| Crystal | Symmetry | System | Theory | Remark | Result |
|---|---|---|---|---|---|
| rhombohedral Cd1 O2 Sr1 | No. 148 | - | ML-HSE06 hybrid DFT | - | electronic contribution to the dielectric constant 3.9 |
| bcc Nb | - | dilute limit of Ga doping | ML-r2SCAN meta-GGA | - | impurity solution energy relative to its pure element -0.8 eV |
| Pm-3m ScAl3(110) on I4/mmm Mn2Au(001) | - | - | ML-r2SCAN+rVV10 | this method failed a lab check | work of separation 3.1 J m⁻² |
| Bi3SbTe6 | R-3m | Mo on Te's site | ML-r2SCAN+rVV10 with HSE06 band edges | further charges may be stable | (0/+) CTL above the VBM 0.2 eV |
| interface between NbRh₃ and InAlAs₂(110) | - | - | ML-r2SCAN meta-GGA | - | γ_int 0.6 J m⁻² |
| titanium aluminide (101) bonded to TiO2-terminated strontium titanate (001) | - | - | ML-r2SCAN+rVV10 | this method failed a lab check | work of separation 2.1 J m⁻² |
| In₀.₅₆₂₅Al₀.₄₃₇₅P/Al₀.₄₃₇₅Ga₀.₅₆₂₅As heterojunction, (001) orientation, at the in-plane lattice constant of Zn₀.₁₂₅Cd₀.₈₇₅Se | - | - | ML-HSE06 + spin-orbit coupling | this method failed a lab check | valence band discontinuity ΔEv (positive if higher in the first layer) -0.4 eV |
| Cd2V2O7 | Fdd2 | Cd migration by the vacancy mechanism, charge: 2, path: the easiest | ML-HSE06 on a learned potential's paths | - | migration barrier Em 1.0 eV |